Task: estimate the ML-r²SCAN with HSE06's shift result for amorphous Ge52Te48 (remark: a learned potential made the glass; this method failed a lab check).
Answer: predicted Tauc gap 0.34 eV

Q: What does ML-RPBE give for the (010) surface of SrHfAs2 in Cmcm?
A: The adsorption energy of CH3 by RPBE is 1.12 eV.

Task: estimate the ML-HSE06 result for triclinic RbCN₃ in P1, No. 1.
Answer: static dielectric constant 4.65

Q: What does ML-RPBE give for the (100) surface of BaSr5In6 in Cmmm?
A: The adsorption energy of H by RPBE is -0.28 eV.

Task: estimate the ML-r2SCAN result for a neutral Ge vacancy in Ho6Pt5Ge in Cmmm (Ge-rich).
Answer: formation energy 1.30 eV

Task: estimate the ML-r²SCAN+rVV10 result for monoclinic PSb₃AsTe₃ in C2/m, No. 12.
Answer: formation energy 0.01 eV per atom

Q: What does ML-r²SCAN with HSE06 band edges give for Be_{B} in tetragonal ordered Mg₃Si₁.₅Ge₁.₅B₂O₁₂ in P-42m, No. 111 (remark: further charges may be stable)?
A: The transition level above valence band (0/-1) is 1.72 eV.

Q: What does ML-r²SCAN with HSE06's shift give for glassy Hf₁₈.₃Ge₁₁Si₄O₆₆.₇ (remark: a learned potential made the glass; this method failed a lab check)?
A: The predicted Tauc gap is 5.37 eV.

Task: estimate the ML-r²SCAN+rVV10 result for La4As2Te in I-42d.
Answer: plasma frequency 1.98 eV

Task: estimate the ML-HSE06 with spin–orbit coupling result for the Ge/In₀.₁₂₅Ga₀.₈₇₅As₀.₁₂₅Sb₀.₈₇₅ heterojunction, coherently strained to (001)-oriented InP (remark: this method failed a lab check).
Answer: hole barrier from the first layer into the second -0.09 eV

Q: What does ML-r2SCAN give for rhombohedral Nb₃Am₃Ca₂Ba₄O₁₈ in R-3, No. 148?
A: The hole mass is 21.2 m_e.

Task: estimate the ML-HSE06 with spin–orbit coupling result for In0.5Ga0.5As/In0.3125Al0.1875Ga0.5As on InP(110) (remark: this method failed a lab check).
Answer: hole barrier from the first layer into the second 0.04 eV

Q: What does ML-r²SCAN+rVV10 give for VMnN4H4 in P3221?
A: The bulk modulus is 44.9 GPa.

Q: What does ML-r2SCAN give for rhombohedral Au₅Pd₅IrDy in R-3m, No. 166?
A: The shear modulus is 40.0 GPa.

Task: estimate the ML-r2SCAN result for amorphous In39Pb36S25 oxide (remark: a learned potential made the glass).
Answer: static dielectric constant 14.9

Q: What does ML-r2SCAN give for monoclinic Ga₂Be₃Ge₆O₁₈ in C2, No. 5?
A: The predicted band gap is 3.82 eV.

Q: What does ML-r2SCAN give for orthorhombic AgRuMg₄La₂ in Amm2, No. 38?
A: The plasma frequency is 2.95 eV.

Task: estimate the ML-r2SCAN result for orthorhombic Rh₂NiS₂ in Ibam, No. 72.
Answer: formation energy -0.43 eV per atom

Q: What does ML-r2SCAN give for orthorhombic GaMg₂AgS₄ in Pmn2₁, No. 31 (temperature: 300)?
A: The mean lattice thermal conductivity with one isotope of each element at 300 K by the Boltzmann equation in r2SCAN is 2.83 W/(m K).

Q: What does ML-r2SCAN give for ZrAl₃ on top of GaN(10-10)?
A: The interface energy is 0.85 J/m².

Task: estimate the ML-r²SCAN with HSE06 band edges result for CaSi on top of 3C-SiC(110) (remark: this method failed a lab check).
Answer: electron barrier 0.54 eV

Q: What does ML-HSE06 give for glassy GeAsSe (atomic ratio Ge:As:Se = 21:13:66) (remark: a learned potential made the glass)?
A: The predicted gap without tail states is 2.35 eV.

Task: estimate the ML-r²SCAN+rVV10 result for perovskite lanthanum rhodate.
Answer: bulk modulus 197 GPa

Q: What does ML-r²SCAN with HSE06 band edges give for TaPd2 on c-BN(001) (remark: this method failed a lab check)?
A: The electron barrier is 3.08 eV.

Task: estimate the ML-r2SCAN result for non-crystalline WYMgAl (atomic ratio W:Y:Mg:Al = 48:26:13:13) (remark: a learned potential made the glass).
Answer: formation energy 0.28 eV/atom

Task: estimate the ML-r²SCAN+rVV10 with HSE06 band edges result for Imm2 Cu2SnTe3(121) on R3c BiFeO3(11-20) (remark: this method failed a lab check).
Answer: electron barrier 0.95 eV

Q: What does ML-r2SCAN give for the (100) facet of tetragonal BeCs₂SiO₄ in I-4, No. 82?
A: The ionization potential is 4.33 eV.

Q: What does ML-RPBE give for the (100) facet of monoclinic IrSnSe in P2₁, No. 4?
A: The adsorption energy of N by RPBE is 1.19 eV.

Q: What does an ML model of a dielectric-dependent hybrid with spin–orbit coupling give for the LaInO₃/SrZrO₃ heterojunction, coherently strained to (001)-oriented BiScO₃ (remark: this method failed a lab check)?
A: The hole barrier from the first layer into the second is 0.75 eV.

Q: What does ML-r²SCAN+rVV10 with HSE06 band edges give for P-4m2 InGaAs2(100) [zincblende (110)] on P-4m2 Ga2AsP(001) [zincblende (100)]?
A: The valence offset (film less substrate) is 0.21 eV.

Task: estimate the ML-r²SCAN+rVV10 result for a dilute Zn impurity in rhombohedral tin in R-3m, No. 166.
Answer: heat of solution from its element 0.61 eV

Task: estimate the ML-r2SCAN result for Y2Hf2Ga3Ge3Pd2 in P4/mmm.
Answer: bulk modulus 111 GPa